Predictions of a model fitted to DFT for known or invented materials (not calculations).

trigonal LaGaSi (#156) was studied in ML-r2SCAN, where its predicted band gap equals 0.00 eV. Within ML-r2SCAN, trigonal Pu<sub>2</sub>U<sub>3</sub>Cu<sub>5</sub>P<sub>10</sub> (#150) is found to have a predicted band gap of 0.00 eV. Po2MoO4 (P1) was studied in ML-r²SCAN+rVV10, where its predicted band gap equals 0.00 eV. Within ML-r2SCAN, monoclinic In<sub>2</sub>Sn<sub>3</sub>Si<sub>2</sub> (#6) is found to have a predicted band gap of 0.00 eV.